orthorhombic Zr<sub>2</sub>Nb<sub>2</sub>V<sub>3</sub>Fe<sub>2</sub>Co<sub>3</sub> in Amm2, no. 38 was studied in ML-r2SCAN, where its shear modulus equals 70 GPa. rhombohedral CaPb<sub>7</sub>Ge<sub>8</sub>Te<sub>24</sub> in R3, no. 146 was studied in ML-r²SCAN+rVV10, where its shear modulus equals 12.0 GPa. Within ML-r2SCAN, orthorhombic Y<sub>3</sub>Ga<sub>3</sub>Si<sub>15</sub>IrW<sub>9</sub> in Cmcm, no. 63 is found to have a shear modulus of 134 GPa. Within ML-r2SCAN, hexagonal Ge<sub>3</sub>As<sub>2</sub>O<sub>9</sub> in P6<sub>3</sub>/m, no. 176 is found to have a shear modulus of 20.5 GPa. VTi3Te8 in R-3m was studied in ML-r²SCAN+rVV10, where its shear modulus equals 14.5 GPa. monoclinic Ti<sub>2</sub>O<sub>2</sub>C in C2/m, no. 12 was studied in ML-PBEsol, where its shear modulus equals 103 GPa. Within ML-PBEsol, orthorhombic NaAgTeSO<sub>5</sub> in Pbcn, no. 60 is found to have a shear modulus of 14.8 GPa. monoclinic Sr<sub>2</sub>LaMnNi<sub>2</sub>Te<sub>2</sub>O<sub>12</sub> in P2<sub>1</sub>, no. 4 was studied in ML-r²SCAN+U, where its shear modulus equals 64 GPa.